Task: estimate the ML-HSE06 + SOC result for the AlPSb (75% Sb)/InAsP (25% P) heterojunction on a (110) InAs substrate (remark: this method failed a lab check).
Answer: valence-band edge of AlP0.25Sb0.75 above that of InAs0.75P0.25 0.2 eV